Properties predicted by machine learning for possibly hypothetical materials (not first-principles results).

Crystal & Space group & Functional & Polaron effective mass m$_{p}$* (holes) [m_0] \\
\hline
CsAs & P212121 & ML-r2SCAN+rVV10 and r2SCAN & 1.9 \\
Ga$_{3}$SbSe$_{3}$ & Pmn2$_{1}$ & ML-r2SCAN & 0.6 \\